1. Y$_{3}$CuO$_{6}$ [Ia$\bar{3}$]: ML-r2SCAN meta-GGA m$_{e}$* 2.8 m0
2. trirutile-type lithium hexafluorotitanate (001) surface: ML-r2SCAN meta-GGA surface energy σ 0.38 J/m2
3. SrTiTeO$_{5}$ (111) surface [C2/c]: ML-r2SCAN meta-GGA E$_{vac}$ − E$_{VBM}$ 5.65 eV
4. amorphous Si51C29H14B6 at 1.902 g/cm³: ML-r2SCAN+rVV10 (remark: a learned potential made the glass) Young modulus 89 GPa
5. PtNb$_{8}$S$_{20}$ [C2/m]: ML-r2SCAN+rVV10 shear modulus of elasticity 23.7 GPa
6. Li$_{2}$VOF$_{4}$ [Cc]: ML-r2SCAN+U formation energy -3.04 eV/atom
7. Ba$_{3}$As$_{14}$ [P2$_{1}$/c], oxygen substituting for arsenic: ML-r2SCAN+rVV10 with HSE06 band edges (remark: further charges may be stable) transition level ε(+1/0) measured from the VBM 0.77 eV
8. SrZnAsF [P4/nmm], (001) surface, from the bulk band edges: ML-r2SCAN meta-GGA E$_{vac}$ − E$_{VBM}$ 3.81 eV